Approximate values from a learned model for possibly hypothetical materials (not simulated directly)

AgCu (space group #194); ML-r2SCAN; daylight through a 10 nm film: 44.2 %
ScHfTaCu (space group #99); ML-r2SCAN; daylight through a 10 nm film: 27.3 %
GeMo3 (space group Immm); ML-r2SCAN; daylight through a 10 nm film: 13.0 %
Ba2Ca4ZrZn5 (space group P-3m1); ML-r2SCAN; daylight through a 10 nm film: 37.3 %
Hf2Ir2C3 (space group #12); ML-r2SCAN; daylight through a 10 nm film: 26.7 %
LaSc2Sb2 (space group #63); ML-r2SCAN+rVV10; daylight through a 10 nm film: 34.5 %
Ba2Co3IrRhC4 (space group #8); ML-r2SCAN; daylight through a 10 nm film: 31.4 %
SrCo2In (space group #194); ML-r2SCAN; daylight through a 10 nm film: 36.0 %
NbZnPd (space group Cmcm); ML-r2SCAN; daylight through a 10 nm film: 20.0 %
Sc2TiCuSe4 (space group #38); ML-r2SCAN; daylight through a 10 nm film: 48.5 %
LaCoAl (space group #189); ML-r2SCAN; daylight through a 10 nm film: 19.2 %
Rh3In2Sn (space group P-3m1); ML-r2SCAN; daylight through a 10 nm film: 34.0 %
Ho12Cu2Bi3B2S10 (space group #63); ML-r2SCAN+rVV10; daylight through a 10 nm film: 49.7 %
YZnGa9Sn2Ir2 (space group Cm); ML-r2SCAN; daylight through a 10 nm film: 15.4 %
LaBaAsBr (space group R3m); ML-r2SCAN+rVV10; daylight through a 10 nm film: 77.3 %
Sr3SAg2In3 (space group #189); ML-r2SCAN; daylight through a 10 nm film: 37.4 %